Estimated by a model fitted to DFT

Fm-3m KH(100) on Pa-3 FeS2(100) | ML-predicted r2SCAN+rVV10 | work per unit area to separate the interface into two free surfaces: 0.44 J/m2
Fd$\bar{3}$m MgCu$_2$(110) on a Pnma SrGd$_2$O$_4$(001) substrate | ML-predicted r2SCAN+rVV10 (remark: this method failed a lab check: work of separation) | work per unit area to separate the interface into two free surfaces: 1.16 J/m2